ML estimates for real and hypothetical materials

[ML-r2SCAN+rVV10] C8H6CuP8 (C2/c): hole mass = 5 m_e
[ML-DFT-r2SCAN] Ta12Co2NiBi2N4 (I4/m): shear modulus = 89 GPa
[ML-DFT-r2SCAN] film of Al3Co on a-Al2O3, with 4.5 O/nm² at the interface (remark: a learned potential made the glass; this method failed a lab check): effective work function = 3.7 eV
[ML-DFT-r2SCAN] a-SiO2/(Ac,Cs)Ox/a-HfO2 (Ac:Cs = 75:25 in the interlayer) (remark: a learned potential made the glass; this method failed a lab check; the HfO2 is largely crystalline): threshold shift = -0.90 V
[ML-DFT-r2SCAN] amorphous Co61B33Ti6 (remark: a learned potential made the glass): formation energy = -0.1 eV/atom
[ML-r2SCAN+rVV10 with HSE06 band edges] Sn(100) on ZnAl2O4(001) (spinel structure): electron barrier = 2.5 eV
[ML-DFT-r2SCAN] Sc4MgPd2Ag (R-3m): predicted band gap = 0.0 eV
[ML-DFT-r2SCAN] Y3Si6N11 (P4bm): energy of formation = -1.5 eV/atom
[ML-DFT-HSE06] NaPtF5 (11-1) surface (C2/c), from the bulk band edges: ionization energy = 9.0 eV
[ML-r2SCAN+U] BaNi2P2O8 (R-3), (11-20) surface: ionization energy = 7.0 eV
[ML-r2SCAN+rVV10] two-layer Sn5Se2I6 (remark: this method failed a lab check): work of separation = 0.23 J/m²
[ML-DFT-r2SCAN] Sr2Pd3PtAl2 (P3m1): energy of formation = -0.8 eV/atom
[ML-r2SCAN with HSE06's shift] amorphous aluminum-arsenic-selenium (16 at.% Al, 29 at.% As and 55 at.% Se) (remark: a learned potential made the glass; this method failed a lab check): predicted Tauc gap = 1.7 eV
[ML-r2SCAN+rVV10 with HSE06 band edges] calcium selenide (Fm-3m), Se vacancy (V_Se) (remark: further charges may be stable): transition level above valence band (+1/0) = 2.3 eV
[ML-DFT-r2SCAN] LaFeCo4 (P-6m2), (10-11) surface: work function = 3.4 eV
[ML-r2SCAN+rVV10] F-43m InAs (110) with a P-3m1 CaCd2Sb2 (0001) overlayer (remark: this method failed a lab check): work of separation = 0.7 J/m²
[ML-DFT-r2SCAN] CdSbO3 (P21/c): predicted band gap = 1.6 eV
[ML-DFT-r2SCAN] BeTe (001) contacted by Ti3Pd5: interface energy = 0.6 J/m²
[ML-DFT-r2SCAN] Rh2ZnSn (Fm-3m): energy of formation = -0.5 eV/atom
[ML-r2SCAN+U] Mn3(P2O7)2 (P21/c): bulk modulus = 56 GPa
[ML-DFT-r2SCAN] KNa3WO5 (C2/m): energy of formation = -2.1 eV/atom
[ML-HSE06 with spin–orbit coupling] ZnTe/CdS1−xSex (x = 0.8125) heterostructure, (001) orientation, at the in-plane lattice constant of InAs (remark: this method failed a lab check): electron barrier from the first layer into the second = -1.4 eV
[ML-DFT-r2SCAN] O-terminated diamond (100) contacted by MoRh3: interface energy = -0.3 J/m²
[ML-r2SCAN with HSE06 band edges] ZnO (10-10) contacted by ZrAl3 (remark: this method failed a lab check): electron barrier = -0.3 eV
[ML-r2SCAN with HSE06's shift] a-Ti-Hf-Zr-Nb-O (cation ratio Ti:Hf:Zr:Nb = 59:24:13:4) (remark: a learned potential made the glass; this method failed a lab check): predicted Tauc gap = 4.1 eV
[ML-r2SCAN+rVV10] ordered Ba0.5Sr0.5Zn4S5 (P213): bulk modulus = 64 GPa
[ML-DFT-r2SCAN] PdAsTe (Cmmm) (remark: without LO-TO splitting): top optical phonon = 217 cm-1
[ML-DFT-r2SCAN] film of HfV on a-ZrO2, with 2 O/nm² at the interface (remark: a learned potential made the glass): unrelaxed work of separation = 4.3 J/m²
[ML-DFT-r2SCAN] Ba2SrSi4 (P42/mnm): shear modulus = 24 GPa
[ML-r2SCAN+rVV10] CdSb2 (C2/c): mean electron mass = 0.13 m_e
[ML-HSE06 with spin–orbit coupling] AlxGa1−xAs (x = 0.625)/InxAl1−xAs (x = 0.5) heterostructure, (110) orientation, at the in-plane lattice constant of AlP0.375Sb0.625 (remark: this method failed a lab check): electron barrier from the first layer into the second = -0.1 eV
[ML-DFT-r2SCAN] NiMoN2 (P63/mmc): plasma frequency = 1.7 eV